## V$_3$Si(110) (Pm-3n)/Ag$_2$BaS$_2$(0001) (P-3m1) stack
ML-r2SCAN+rVV10 with HSE06 band edges results
remark: this method failed a lab check
electron Schottky barrier: 0.05 eV

## orthorhombic BaSi$_2$B$_2$O$_8$ (Pnma, orthorhombic), (101) face, from the bulk band edges
ML-r2SCAN results
ionization energy: 6.77 eV